All results below come from a machine-learned surrogate that estimates what the named method would give; none is a calculation or measurement. Some random noise has been added.

In the ML-estimated HSE06 hybrid DFT description of a complex of an adsorbed tantalum atom and a vacancy left by a missing W atom at nearest-neighbour separation in 1L WS₂, the binding energy (cost of moving the two defects far apart, all species neutral) is 7.3 eV.
Method: ML-estimated r2SCAN meta-GGA; property: segregation energy; structure: manganese at an interstitial site at the interface between TiAl (L10) and Si(111) (remark: an idealized interface); value: about -2.9 eV.
The table lists the ML-estimated r2SCAN meta-GGA segregation energy (minimum dopant energy over interface sites minus its energy within the semiconductor) for fluorine at an interstitial site at the plane of contact between PdSi and SiGe(110) (remark: an idealized interface) as -1.1 eV.
Turning to Ru(0001) on B-type pentoxide-structured Ta₂O₅(100) with nitrogen impurities at 1.2e15 cm⁻² between them (remark: this method failed a lab check: a work of adhesion's change between two substrates), the ML-estimated r2SCAN+rVV10 work of separation after relaxation amounts to 0.4 J/m^2.
For the ($\mathrm{Pt_{Si}}$ + $\mathrm{Co_{i}}$) complex in zincblende Si$_{0.5}$Ge$_{0.5}$ (an ordered alloy), we find the ML-estimated HSE06 hybrid DFT binding energy E$_{b}$ (positive if bound) for neutral defects to be 1.4 eV.
The predicted impurity-modified work of separation for the Cd(0001)/FeSi-structured CoSi(110) interface with 8.6 atoms of fluorine per square nanometre (remark: this method has passed no lab check, and failed one on pairs that react), using ML-estimated r2SCAN+rVV10, is 0.6 J/m^2.
If ML-estimated r2SCAN+rVV10 is used for the RuAl(110)/ζ-Fe2N-structured W₂C(111) stack with hydrogen at a coverage of 0.62 ML between the layers (remark: this method has passed no lab check, and failed one on pairs that react), the resulting work of separation (relaxed, with the impurity staying on whichever surface gives the lower energy) is 2.7 J/m^2.
For Mo(110) in contact with ZrO₂(001) (tetragonal zirconia type) across an interface containing 11.1 atoms of oxygen per square nanometre (remark: not checked against measurements), the ML-estimated r2SCAN meta-GGA work of adhesion (energy per area to part the interface into relaxed surfaces, leaving the impurity where the energy is lower) is 0.4 J/m^2.
In the case of one iron atom adsorbed on the sheet with an added chromium atom on top of the layer as its nearest neighbour in 1L MoSe₂, the neutral-pair binding energy from ML-estimated HSE06 hybrid DFT is about 2.0 eV.
Based on ML-estimated r2SCAN meta-GGA, the relaxed interfacial work of separation for the Ru(0001)/O-terminated delafossite-structured PdCoO₂(0001) stack with a sheet density of 1.3e15 carbon atoms per cm² between the layers (remark: not checked against measurements) is estimated at 2.24 J/m^2.
System: Au(001) on GeO₂(100) (rutile type) with fluorine at 6.6 atoms per nm² where the two meet (remark: not checked against measurements); functional: ML-estimated r2SCAN meta-GGA; relaxed work of separation (impurity left on the energetically preferred surface): about 1.24 J/m^2.
Our ML-estimated HSE06 hybrid DFT estimate of the binding energy of the complex for neutral defects (positive if bound) for a pair made of interstitial silver and substitutional niobium on the silicon site (Ag_i–Nb_Si) in zinc-blende Si0.5Ge0.5 (an ordered alloy) is 2.3 eV.
Within the ML-estimated HSE06 hybrid DFT approximation, the Eb (neutral pair from neutral constituents, > 0 is attractive) for the B_Si–Se_Ge pair in zinc blende SiGe (ordered arrangement of the alloy atoms) takes the value 1.1 eV.
For O on Te's site next to interstitial Ta in ZnTe (F-43m), the complex binding energy (neutral defects, isolated defects minus complex) expected from ML-estimated HSE06 hybrid DFT is 1.9 eV.
